Estimated by a model fitted to DFT

Task: estimate the ML-r²SCAN+rVV10 result for tetragonal dicobalt boride (101) on rhombohedral Y6WO12(01-12) (remark: this method failed a lab check: work of separation).
Answer: work of separation 1.38 J/m²